Estimates for ideal, clean interfaces

[surrogate r2SCAN+rVV10] Fd-3m Ge(111)/Imma Ca3GeO(110) stack: work of separation = 1.96 J/m²
[surrogate r2SCAN+rVV10] P6_3mc MgTe(10-10)/R-3m Bi4Te3(10-14) stack: work of separation = 0.51 J/m²
[surrogate r2SCAN+rVV10] Pm-3m NbO(100) on Ibam Ba2ZnAs2(010) (remark: this method failed a lab check: work of separation): work of separation = 1.13 J/m²
[surrogate r2SCAN+rVV10] Pnma GeS(001)/I4/mmm Ba2ZrS4(001) stack: work of separation = 0.47 J/m²
[surrogate r2SCAN+rVV10] R-3 Pd20Te7(11-20)/Pbam Y4C5(010) stack: work of separation = 3.04 J/m²
[surrogate r2SCAN+rVV10] P6/mmm TaB2(10-11)/Ia-3 Tm2O3(110) stack (remark: this method failed a lab check: work of separation): work of separation = 1.59 J/m²
[surrogate r2SCAN+rVV10] P6_3/mmc Ti3Al(20-21)/Pnma IrGe(011) stack: work of separation = 3.85 J/m²
[surrogate r2SCAN+rVV10] Fd-3m ScNi2(111)/F-43m InP(110) stack (remark: this method failed a lab check: work of separation): work of separation = 2.48 J/m²
[surrogate r2SCAN+rVV10] Pm-3m BaMoO3(111)/Pm-3m NbRh3(111) stack: work of separation = 4.35 J/m²
[surrogate r2SCAN+rVV10] Pm-3m TlBr(110)/R-3m Ge4As2Te7(0001) stack: work of separation = 0.3 J/m²
[surrogate r2SCAN+rVV10] P-6m2 MoP(0001)/Pm-3m YB6(111) stack: work of separation = 3.87 J/m²
[surrogate r2SCAN+rVV10] Fm-3m Pd(111)/Fm-3m LiF(100) stack (remark: this method failed a lab check: work of separation): work of separation = 0.45 J/m²
[surrogate r2SCAN+rVV10] CuPd(110) in contact with Al-terminated AlB2(0001) (remark: this method has passed no lab check, and failed one on pairs that react): work of separation = 4.13 J/m²
[surrogate r2SCAN+rVV10] Fm-3m LaTe(100)/Pm-3m YbIn(111) stack: work of separation = 1.18 J/m²
[surrogate r2SCAN+rVV10] P6_3/mmc VP(10-10)/Cmcm Fe3Al2Si4(001) stack: work of separation = 3.41 J/m²
[surrogate r2SCAN+rVV10] Ti(0001) in contact with 4H-type SiC(11−20) (remark: this method failed its lab check): work of separation = 4.44 J/m²